ML-r²SCAN+rVV10 gives amorphous HZO (Hf:Zr = 67:33) (remark: a learned potential made the glass) a Young's modulus of 147 GPa. ML-r²SCAN+rVV10 gives amorphous Bi-Ge-As (13 at.% Ge and 5 at.% As, balance Bi) (remark: a learned potential made the glass) a Young's modulus of 28.6 GPa. ML-r²SCAN predicts that amorphous Ta83Co7W10 (remark: a learned potential made the glass; the modulus is about 15% above a fully relaxed glass's) has a Young's modulus of 146 GPa. ML-r²SCAN+rVV10 gives amorphous Ti32Nb26Si22Zr20 oxide (remark: a learned potential made the glass) a Young's modulus of 92 GPa. ML-r²SCAN+rVV10 predicts that amorphous lanthanum zirconium titanium oxide (Zr/(La+Zr+Ti) = 0.3, Ti/(La+Zr+Ti) = 0.22) (remark: a learned potential made the glass) has a Young's modulus of 100 GPa. ML-r²SCAN+rVV10 predicts that amorphous Ir53Te41Ti6 oxide (remark: a learned potential made the glass) has a Young's modulus of 60 GPa. ML-r²SCAN+rVV10 predicts that amorphous Ta42Ti32Te26 oxide (remark: a learned potential made the glass) has a Young's modulus of 81 GPa. ML-r²SCAN+rVV10 predicts that amorphous AlLaYON (37.5 at.% Al, 3.5 at.% La, 2.6 at.% Y, 38.3 at.% O and 18 at.% N) (remark: a learned potential made the glass) has a Young's modulus of 158 GPa.